Crystal, Space group, System, Method, Remark, Result
monoclinic Ni2Te3O8, C2/c, (110) surface plane, ML-r²SCAN, -, NH3 adsorption energy (r2SCAN) -1.1 eV
trigonal NaHf2N3, P-3m1, -, ML-r²SCAN, without LO-TO splitting, highest phonon wavenumber at q = 0 (without LO–TO splitting) 655 cm-1